Output of a DFT surrogate (not calculations):

When tetragonal Sr2LaInO [P4/mmm, no. 123] is calculated with ML-r2SCAN+rVV10, the reflectivity at the bottom of the spectral dip is 41.3 %.
When rhombohedral CdIn4Bi4S [R3m, no. 160] is calculated with ML-DFT (r2SCAN), the magnetic moment per atom is 0.000 μ_B/atom.
We ran ML-r2SCAN+rVV10 shifted to the HSE06 gap on monoclinic K3CrSe3 [P21/m, no. 11] and found that its limiting efficiency of a 0.5-micrometre-thick solar cell based on the direct absorption spectrum is 19.1 %.
We ran ML-DFT (r2SCAN) on orthorhombic Pd2LaS3 [Immm, no. 71] and found that its volume is 20.2 Å³/atom.
When orthorhombic Ta6Ru5Ag [Immm, no. 71] is calculated with ML-DFT (r2SCAN), the Im ε_inter at ħω = 1.25 eV is 30.7.
We ran ML-DFT (r2SCAN) on orthorhombic Y3GaAl [Pmmn, no. 59] and found that its reflectivity at the bottom of the spectral dip is 44.1 %.
We ran ML-DFT (r2SCAN) on monoclinic NaPt2S4 [P2/m, no. 10] and found that its mean sound velocity v_m is 2.14 km s⁻¹.
When ZrRuAu2 [P21/m] is calculated with ML-DFT (r2SCAN), the energy of the lowest non-ferromagnetic order relative to the ferromagnetic state is -2 meV per magnetic atom.